Surrogate-model predictions

[ML-predicted HSE06] rutile SnO2 (P42/mnm), Zn_Sn substitutional defect in the first coordination shell of substitutional Fe on the Sn site (remark: shallow levels aren't counted): depth of the -1/-2 level below the CBM = 0.88 eV
[surrogate HSE06] wurtzite ZnO, first-neighbour pair formed by the Sn-on-Zn substitution and one C atom in place of a host O atom (remark: shallow levels aren't counted): charge transition level (+1/0) below the conduction band minimum = 0.2 eV
[ML-predicted HSE06] zinc-blende GaP, nearest-neighbour configuration of the Na_i defect and the Li interstitial (remark: shallow levels aren't counted): E_C − ε(+2/0) = 0.11 eV
[ML-predicted HSE06] zinc-blende AlAs (F-43m), La on Al's site next to a vacancy of As (remark: shallow levels aren't counted): depth of the +3/+1 level below the CBM = 1.83 eV
[ML-HSE06] sphalerite ZnTe, nearest-neighbor pair of Si in place of one Zn atom and Si in place of one Zn atom (remark: shallow levels aren't counted): E_C − ε(+2/0) = 0.98 eV
[estimated HSE06] rutile (TiO2), complex of Nb on the Ti sublattice and one Mg atom in place of a host Ti atom at nearest-neighbour separation (remark: shallow levels aren't counted): distance of the -1/-2 level below the conduction band = 0.15 eV
[ML-predicted HSE06] alpha-Al2O3 (R-3c), Be on Al's site next to P on O's site (remark: shallow levels aren't counted): transition level below conduction band (-1/-2) = 3.67 eV
[ML-HSE06] β-Ga2O3 (C2/m), Te on O's site next to interstitial O (remark: shallow levels aren't counted): depth of the +5/+4 level below the CBM = 3.7 eV
[ML-HSE06] C (Fd-3m), O-on-C substitution adjacent to interstitial Li (remark: shallow levels aren't counted): E_C − ε(0/-1) = 1.94 eV
[surrogate HSE06] polar orthorhombic HfO2, Sc_Hf-K_i complex (remark: shallow levels aren't counted): transition level below conduction band (+1/0) = 5.54 eV
[estimated HSE06] 4H-SiC, substitutional Sn on the C site in the first coordination shell of interstitial F (remark: shallow levels aren't counted): depth of the +3/+2 level below the CBM = 3 eV